Estimated by a model fitted to DFT

- baddeleyite-type HfO2, complex of a substitutional Te impurity at the O site and a substitutional Fe impurity at the Hf site: surrogate DFT-HSE06 binding energy of the complex for Fe_Hf⁰ + Te_O⁺² ⇌ (Fe_Hf-Te_O)⁺² (> 0 is attractive) 2.47 eV
- 2H-WS2, complex of a substitutional Zr impurity at the W site and a substitutional Mg impurity at the W site: ML-estimated DFT-HSE06 (remark: shallow levels aren't counted) triple acceptor level (−2/−3) above E_v 1.29 eV